{"compound": "Pnma Ni2Si(001) on Cmcm BaCu4S3(010)", "method": "ML-r2SCAN+rVV10", "remark": "this method failed a lab check", "work of separation [J/m²]": 1.44}
{"compound": "PtSi(100) (Pnma) grown on GaAs(110) (F-43m)", "method": "ML-r2SCAN+rVV10", "remark": "this method failed a lab check", "work of separation [J/m²]": 1.55}
{"compound": "CaCd2Sb2(10-11) (P-3m1) grown on NaTmS2(10-14) (R-3m), fit 3", "method": "ML-r2SCAN+rVV10", "remark": "this method failed a lab check", "work of separation [J/m²]": 0.60}
{"compound": "Ir(111) (Fm-3m) grown on MgS(100) (Fm-3m)", "method": "ML-r2SCAN+rVV10", "remark": "this method failed a lab check", "work of separation [J/m²]": 1.37}
{"compound": "I4/mmm Cs2HgO2(001) on Fm-3m NaF(100)", "method": "ML-r2SCAN+rVV10", "remark": "this method failed a lab check", "work of separation [J/m²]": 0.23}
{"compound": "I4/m Nb5Se4(100) on I4/m Ta4N5(100), fit 2", "method": "ML-r2SCAN+rVV10", "remark": "this method failed a lab check", "work of separation [J/m²]": 1.10}
{"compound": "ZnS(110) (F-43m) grown on Se(10-10) (P3_121), fit 2", "method": "ML-r2SCAN+rVV10", "remark": "this method failed a lab check", "work of separation [J/m²]": 0.25}
{"compound": "AlGaN2(100) (Pmc2_1) [wurtzite (11-20)] grown on ScAlN2(010) (Pmc2_1) [wurtzite (10-10)]", "method": "ML-r2SCAN+rVV10", "remark": "this method failed a lab check", "work of separation [J/m²]": 3.23}
{"compound": "Hf3Si2(111) (P4/mbm) grown on GaAs(110) (F-43m)", "method": "ML-r2SCAN+rVV10", "remark": "this method failed a lab check", "work of separation [J/m²]": 2.39}
{"compound": "I41/amd Sn(100) on Fm-3m Cu(110), fit 4", "method": "ML-r2SCAN+rVV10", "remark": "this method failed a lab check", "work of separation [J/m²]": 2.19}
{"compound": "HfO2(001) (Pbca) grown on AlNbO4(001) (C2/m)", "method": "ML-r2SCAN+rVV10", "remark": "this method failed a lab check", "work of separation [J/m²]": 1.88}
{"compound": "Sr2NI(10-14) (R-3m) grown on Ca3BN3(110) (P4/mmm)", "method": "ML-r2SCAN+rVV10", "remark": "this method failed a lab check", "work of separation [J/m²]": 0.76}
{"compound": "PtSb(10-10) (P6_3/mmc) grown on MnF2(110) (P4_2/mnm)", "method": "ML-r2SCAN+rVV10", "remark": "this method failed a lab check", "work of separation [J/m²]": 0.44}
{"compound": "F-43m ZnSe(110) on P4/mmm FePt(100)", "method": "ML-r2SCAN+rVV10", "remark": "this method failed a lab check", "work of separation [J/m²]": 1.85}
{"compound": "Ni3Sn4(001) (C2/m) grown on LaYO3(001) (Pnma), fit 3", "method": "ML-r2SCAN+rVV10", "remark": "this method failed a lab check", "work of separation [J/m²]": 1.26}
{"compound": "CdSe(0001)A (P6_3mc) grown on PbS(100) (Fm-3m)", "method": "ML-r2SCAN+rVV10", "remark": "this method failed a lab check", "work of separation [J/m²]": 0.55}
{"compound": "LaPt2(111) (Fd-3m) grown on CrB4(101) (Pnnm)", "method": "ML-r2SCAN+rVV10", "remark": "this method failed a lab check", "work of separation [J/m²]": 3.21}
{"compound": "W5Si3(100) (I4/mcm) grown on Mo3Al2C(100) (P4_132)", "method": "ML-r2SCAN+rVV10", "remark": "this method failed a lab check", "work of separation [J/m²]": 3.93}
{"compound": "CaSnO3(10-14) (R-3) grown on Y3Al5O12(100) (Ia-3d)", "method": "ML-r2SCAN+rVV10", "remark": "this method failed a lab check", "work of separation [J/m²]": 1.94}
{"compound": "Ba3Nb2O8(0001) (R-3m) grown on Sc3Al5O12(100) (Ia-3d)", "method": "ML-r2SCAN+rVV10", "remark": "this method failed a lab check", "work of separation [J/m²]": 1.48}
{"compound": "Na3As(0001) (P6_3/mmc) grown on NiSi2(110) (Fm-3m)", "method": "ML-r2SCAN+rVV10", "remark": "this method failed a lab check", "work of separation [J/m²]": 0.69}
{"compound": "CuAlO2(10-10) (P6_3/mmc) grown on SrCaSn(100) (Pnma)", "method": "ML-r2SCAN+rVV10", "remark": "this method failed a lab check", "work of separation [J/m²]": 0.80}
{"compound": "ZnAl2Te4(100) (I-4) grown on AlP(110) (F-43m), fit 2", "method": "ML-r2SCAN+rVV10", "remark": "this method failed a lab check", "work of separation [J/m²]": 0.31}
{"compound": "R-3m Y2C(0001) on Pa-3 PtP2(100)", "method": "ML-r2SCAN+rVV10", "remark": "this method failed a lab check", "work of separation [J/m²]": 3.33}
{"compound": "LiO(11-20) (P6_3/mmc) grown on SrCN2(11-20) (R-3m)", "method": "ML-r2SCAN+rVV10", "remark": "this method failed a lab check", "work of separation [J/m²]": 0.95}
{"compound": "KPrS2(10-14) (R-3m) grown on Cu3VSe4(110) (P-43m), fit 2", "method": "ML-r2SCAN+rVV10", "remark": "this method failed a lab check", "work of separation [J/m²]": 0.75}
{"compound": "TiAl3(101) (I4/mmm) grown on CuInSe2(110) (I-42d)", "method": "ML-r2SCAN+rVV10", "remark": "this method failed a lab check", "work of separation [J/m²]": 1.91}
{"compound": "TaAs2(20-1) (C2/m) grown on Ru(0001) (P6_3/mmc)", "method": "ML-r2SCAN+rVV10", "remark": "this method failed a lab check", "work of separation [J/m²]": 3.51}
{"compound": "RbAlF4(100) (P4/mbm) grown on Ba3P14(010) (P2_1/c)", "method": "ML-r2SCAN+rVV10", "remark": "this method failed a lab check", "work of separation [J/m²]": 0.36}
{"compound": "Al4CO4(010) (Cmc2_1) grown on AlP(110) (F-43m)", "method": "ML-r2SCAN+rVV10", "remark": "this method failed a lab check", "work of separation [J/m²]": 1.16}
{"compound": "K(100) (Im-3m) grown on ZrCl2(0001) (R3m)", "method": "ML-r2SCAN+rVV10", "remark": "this method failed a lab check", "work of separation [J/m²]": 0.41}
{"compound": "Pa-3 MgTe2(100) on Pnna GeAsSe(001)", "method": "ML-r2SCAN+rVV10", "remark": "this method failed a lab check", "work of separation [J/m²]": 0.24}